Approximate values from a learned model for known or invented materials (not simulated directly):

ML-HSE06 hybrid DFT run on Na2GeAs2 in Ibam finished: birefringence δ = 0.568
ML-HSE06 hybrid DFT run on SrInF6 in P-1 finished: birefringence δ = 0.297